Machine-learning estimates, not calculations

Formula & Method & Remark & Work of separation [J/m²] \\
\hline
cubic VN(100) on top of tetragonal TiAlN$_{2}$(110) [rock salt (100)] & ML-estimated r²SCAN+rVV10 & - & 3.72 \\
orthorhombic VB(010) on top of trirutile MgSb$_{2}$O$_{6}$(100) & ML-estimated r²SCAN+rVV10 & this method failed a lab check: work of separation & 3.98 \\
Fm-3m GeTe(100) on C2/m BiS2(10-1) & ML-estimated r²SCAN+rVV10 & - & 0.71 \\
cubic TiRu(110) on top of TaN(11$\bar{2}$0) [P$\bar{6}$2m] & ML-estimated r²SCAN+rVV10 & - & 3.92 \\
Im-3m Cs(100) on P63/mmc Re(0001) & ML-estimated r²SCAN+rVV10 & - & 0.91 \\
rock-salt ThP(100) on top of tetragonal GeO$_{2}$(100) & ML-estimated r²SCAN+rVV10 & this method failed a lab check: work of separation & 1.84 \\
cubic NaCl(100) on top of TiO$_{2}$(112) [I4$_{1}$/amd] & ML-estimated r²SCAN+rVV10 & - & 0.51 \\
tetragonal AgLaOS(102) on top of orthorhombic BaNb$_{2}$O$_{6}$(021) & ML-estimated r²SCAN+rVV10 & - & 0.7 \\
P4/mmm TaRu(101) on I4/mmm HfH2(112) & ML-estimated r²SCAN+rVV10 & - & 3.08 \\
I4/mmm Bi2O2Se(112) on Pmn21 Cu2CdSiSe4(010) & ML-estimated r²SCAN+rVV10 & - & 0.47 \\
Pm-3m SrTiO3(110) on P-43m Cu3VS4(110) & ML-estimated r²SCAN+rVV10 & - & 0.87 \\
cubic ZrRh$_{3}$(100) on top of tetragonal Sr$_{3}$Ti$_{2}$O$_{7}$(001) & ML-estimated r²SCAN+rVV10 & this method failed a lab check: work of separation & 2.25 \\
orthorhombic YGe(001) on top of C15 HfMo$_{2}$(110) & ML-estimated r²SCAN+rVV10 & - & 2.95 \\
I41/amd TbVO4(100) on P42/mnm Bi2MgO6(110) & ML-estimated r²SCAN+rVV10 & - & 1.16 \\
Au(111) on BeO(10$\bar{1}$0) (wurtzite structure) & ML-estimated r²SCAN+rVV10 & this method failed a lab check: a work of adhesion's change between two substrates & 0.58 \\
orthorhombic Ag$_{2}$SO$_{4}$(011) on top of cubic PbS(110) & ML-estimated r²SCAN+rVV10 & - & 1.11 \\